amorphous Cu<sub>84</sub>N<sub>16</sub> by ML-DFT-r2SCAN (remark: a learned potential made the glass; the modulus is about 15% above a fully relaxed glass's) -> Young modulus 73 GPa
amorphous 64.2SiO<sub>2</sub>·10.9Al<sub>2</sub>O<sub>3</sub>·10.3Bi<sub>2</sub>O<sub>3</sub>·14.5ZrO<sub>2</sub> by ML-r2SCAN+rVV10 (remark: a learned potential made the glass) -> Young modulus 70 GPa
amorphous C<sub>87</sub>H<sub>13</sub> (2.359 g/cm3) by ML-r2SCAN+rVV10 (remark: a learned potential made the glass) -> Young modulus 310 GPa
amorphous 52.2HfO<sub>2</sub>·39.1GeO<sub>2</sub>·8.7Ta<sub>2</sub>O<sub>5</sub> by ML-r2SCAN+rVV10 (remark: a learned potential made the glass) -> Young modulus 101 GPa
amorphous 52TiO<sub>2</sub>·48HfO<sub>2</sub> by ML-r2SCAN+rVV10 (remark: a learned potential made the glass) -> Young modulus 136 GPa
amorphous W90Ta10 oxide by ML-r2SCAN+rVV10 (remark: a learned potential made the glass) -> Young modulus 41.7 GPa
amorphous 38SiO<sub>2</sub>·25ZrO<sub>2</sub>·23SnO<sub>2</sub>·14ZnO by ML-r2SCAN+rVV10 (remark: a learned potential made the glass) -> Young modulus 94 GPa
amorphous Si73B27 oxynitride with 79% N by ML-r2SCAN+rVV10 (remark: a learned potential made the glass) -> Young modulus 203 GPa